{"formula": "SrCo12GePd5Pt12", "sg": "Pmm2", "xc": "ML-r²SCAN, quasi-harmonic to first order", "αV/3 at room temperature (r2SCAN) [×10⁻⁶ K⁻¹]": 11}
{"formula": "MgTe4Zn3", "sg": "P-43m, No. 215", "xc": "ML-r²SCAN, quasi-harmonic to first order", "αV/3 at room temperature (r2SCAN) [×10⁻⁶ K⁻¹]": 8}
{"formula": "Co2P", "sg": "Fm-3m, No. 225", "xc": "ML-DFT-r2SCAN", "orientation-averaged linear expansion coefficient α(300 K) [×10⁻⁶ K⁻¹]": 9}
{"formula": "Ba4Mn2Ta2O11F", "sg": "P42/mmc", "xc": "ML-r²SCAN, quasi-harmonic to first order", "αV/3 at room temperature (r2SCAN) [×10⁻⁶ K⁻¹]": 11}
{"formula": "CeAgO(AsO4)", "sg": "C2/c", "xc": "ML-r²SCAN, quasi-harmonic to first order", "αV/3 at room temperature (r2SCAN) [×10⁻⁶ K⁻¹]": 6}
{"formula": "Ba5In", "sg": "C2/m", "xc": "ML-r²SCAN, quasi-harmonic to first order", "αV/3 at room temperature (r2SCAN) [×10⁻⁶ K⁻¹]": 21}
{"formula": "AlY4Zn3", "sg": "Pmmm, No. 47", "xc": "ML-DFT-r2SCAN", "orientation-averaged linear expansion coefficient α(300 K) [×10⁻⁶ K⁻¹]": 13}
{"formula": "Pb2Dy2O7", "sg": "Fd-3m", "xc": "ML-r²SCAN, quasi-harmonic to first order", "αV/3 at room temperature (r2SCAN) [×10⁻⁶ K⁻¹]": 10}